Machine-learning estimates for materials that may not exist:

Ba₈Nb₄GaFe₃O₂₄ (C2/c); ML-DFT (r2SCAN); optical dielectric constant calculated with r2SCAN: 5.34
K₂MnCl₅ (I4mm); ML-hybrid DFT (HSE06); estimated band gap: 2.02 eV